Predictions of a model fitted to DFT for materials that may not exist:

When Lu5ZnAg2PS12 (space group #143) is calculated with ML-r²SCAN, the strongest infrared line's intensity is 1536 km/mol.